A fitted model's guesses for possibly hypothetical materials (not calculations):

With ML-r²SCAN+U, we obtain for TiCu2Ni2P8O26 (C2/c) a formation energy per atom of -2.25 eV/atom.
With ML-r²SCAN+D3, we obtain for amorphous Ge22Si8Se70 (remark: a learned potential made the glass) an E$_{form}$ of -0.21 eV/atom.
Calculations on ML SnSe in contact with Cu(111) with ML-r²SCAN+rVV10 with HSE06 band edges (remark: this method failed a lab check) yield an n-SBH of 0.71 eV.
Calculations on SiO$_{2}$/HfO$_{2}$ (amorphous, dipole layer: Ce oxide, cation dose: 3.6×10¹⁴/cm²) with ML-r2SCAN meta-GGA (remark: a learned potential made the glass; this method failed a lab check; the HfO2 is largely crystalline) yield a Vth change of -0.486 V.
With ML-r²SCAN+rVV10 on a learned potential's paths, we obtain for Cs migration by the vacancy mechanism in CsTaWO6 (Ima2) (charge: 3, path: the easiest) an activation energy for migration of 1.32 eV.
Calculations on amorphous Se77W15Si8 oxide with ML-r²SCAN+rVV10 (remark: a learned potential made the glass) yield an E$_{form}$ of -1.42 eV/atom.
Calculations on La3BeTiS7 (P63) with ML-r²SCAN+rVV10 yield a G of 32.0 GPa.
Calculations on Rb2LiCuH4 (Fddd) with ML-r2SCAN meta-GGA yield a hole effective mass m$_{p}$* of 2.98 m_e.
Calculations on Ge1 Hf1 O5 Pb1(11$\bar{1}$) (C2/c, #15) with ML-r2SCAN meta-GGA yield an E$_{vac}$ − E$_{VBM}$ of 6.12 eV.
With ML-r2SCAN meta-GGA, we obtain for amorphous Si–Y–Ta–O–N (22.5 at.% Si, 13 at.% Y, 2.7 at.% Ta, 43.3 at.% O and 18.6 at.% N) (remark: a learned potential made the glass) an estimated band gap including tail states of 3.25 eV.
Calculations on Na2HgGeO4 (I-4) with ML-r2SCAN meta-GGA yield an effective mass of electrons of 0.38 m_e.
With ML-HSE06 on a learned potential's paths, we obtain for $\mathrm{Zn_{i}}$ diffusion in inverse spinel Zn$_{2}$SnO$_{4}$ (P4$_{1}$22, #91) (ion charge: 2, path: the easiest) an activation energy for migration of 0.35 eV.
With ML-r2SCAN meta-GGA, we obtain for amorphous Ti–Si–Y–O (19 at.% Ti, 8.3 at.% Si, 7.3 at.% Y and 65.5 at.% O) (remark: a learned potential made the glass) an estimated band gap including tail states of 3.10 eV.
Calculations on Ca1 Ga2 Nd2 O8 Sr1 (P2$_{1}$, #4) with ML-r²SCAN+U, with HSE06's ε∞ yield a static relative permittivity of 18.5.
Calculations on Fm-3m LiCl(100) on R-3c Al2O3(01-12) with ML-r²SCAN+rVV10 with HSE06 band edges yield a VBM of the film relative to the substrate of -0.04 eV.
With ML-HSE06 hybrid DFT, we obtain for As1 Ba1 O3 (P1, #1) a high-frequency relative permittivity of 2.95.